Sr3MgS2O9 [C2] | ML-r2SCAN+U shifted to the HSE06 gap | birefringence at 589 nm 0.022
O3 Pd1 Zr1 [P2$_1$/m] | ML-r2SCAN shifted to the HSE06 gap | birefringence at 589 nm 0.3
KLi4NbO5 [P-1] | ML-r2SCAN shifted to the HSE06 gap | birefringence at 589 nm 0.05
C$_6$H$_8$Cl$_2$Ge$_2$O$_2$Mg [Pc] | ML-r2SCAN+rVV10 shifted to the HSE06 gap | birefringence at 589 nm 0.08
Ba2 H8 Th1 [Immm] | ML-r2SCAN shifted to the HSE06 gap | birefringence at 589 nm 0.10
Al1 F3 H3 N1 [Aem2] | ML-r2SCAN+rVV10 shifted to the HSE06 gap | birefringence at 589 nm 0.015
Cd1 Mg2 S2 Te1 [Cmc2$_1$] | ML-r2SCAN+rVV10 shifted to the HSE06 gap | birefringence at 589 nm 0.04
Cu2 Ni6 O23 S2 V4 W1 [P2$_1$] | ML-r2SCAN+U shifted to the HSE06 gap | birefringence at 589 nm 0.15
Cl20 Li3 Na1 Rb4 Y4 [C2/m] | ML-r2SCAN+rVV10 shifted to the HSE06 gap | birefringence at 589 nm 0.018
K2 Mg1 O4 Ti1 [P4$_2$/nnm] | ML-r2SCAN+rVV10 shifted to the HSE06 gap | birefringence at 589 nm 0.03
ZnGa2HfO6 [C2/c] | ML-r2SCAN shifted to the HSE06 gap | birefringence at 589 nm 0.06
CsSrGaSe3 [Cmcm] | ML-r2SCAN+rVV10 shifted to the HSE06 gap | birefringence at 589 nm 0.14
C$_{10}$H$_{10}$Cl$_2$CdN$_2$S$_2$ [Fdd2] | ML-r2SCAN+rVV10 shifted to the HSE06 gap | birefringence at 589 nm 0.3
Al4 As2 O7 Rb2 Sr3 [Cm] | ML-r2SCAN shifted to the HSE06 gap | birefringence at 589 nm 0.08
As2 B6 O10 Se1 Sr5 [P4/mmm] | ML-r2SCAN+rVV10 shifted to the HSE06 gap | birefringence at 589 nm 0.10
MgAs2 [I4122] | ML-r2SCAN+rVV10 shifted to the HSE06 gap | birefringence at 589 nm 0.20